These calculated values have been blurred a little, so none is exact

crystal	space group	case	functional	result
monoclinic hafnium oxide	-	complex formed by Sc at the Hf position and F at the O position	approximate HSE06	binding energy (positive if they attract) (Fermi level at the conduction band's bottom) 0.42 eV
2H-MoS2	P63/mmc	P on S's site next to W on Mo's site	approximate HSE06	binding energy (positive if they attract) (Fermi level at the valence band's top) -0.29 eV